Output of a DFT surrogate for real and hypothetical materials (not simulated directly).

ML-r2SCAN+rVV10 run on amorphous HfLaSiOx (Hf:La:Si = 52:26:22) (remark: a learned potential made the glass) finished: elastic modulus (E) = 105 GPa